Compound	Space group	Functional	Result
Sc8Bi3Te4S	R-3m, No. 166	ML-DFT (r2SCAN)	unscreened Drude plasma energy 2.57 eV
K15Y2Ti2As2O10	P4/nmm, No. 129	ML-DFT (r2SCAN)	width of the hyperbolic region 0.326 eV
P3121 Se(10-10) on P-3m1 SrMg2Sb2(10-11)	-	ML-r²SCAN+rVV10	minimum interfacial distance 2.64 Å
LaCo5Al	P4/mmm	ML-DFT (r2SCAN)	cohesive energy 4.34 eV per atom